# Machine-learning estimates for known or invented materials

ML-r2SCAN predicts that amorphous Ag52W48 oxynitride with 50% N (remark: a learned potential made the glass) has a dielectric constant κ (static) of 19.
ML-r2SCAN gives non-crystalline Ag₀.₅₁Te₀.₄₉ (remark: a learned potential made the glass) a dielectric constant κ (static) of 25.
ML-r2SCAN predicts that non-crystalline In₀.₆₇Ga₀.₁₃W₀.₁₂Zn₀.₀₈O₁.₆₄ (remark: a learned potential made the glass) has a dielectric constant κ (static) of 16.
ML-r2SCAN gives amorphous Sn62Ge29In9 oxide (remark: a learned potential made the glass) a dielectric constant κ (static) of 13.